Calculated results with some random noise added

Q: What does approximate HSE give for a carbon-on-oxygen substitution paired with a lutetium-on-hafnium substitution in m-HfO$_{2}$?
A: The binding energy (positive if they attract) (Fermi level at the conduction band's bottom) is -0.57 eV.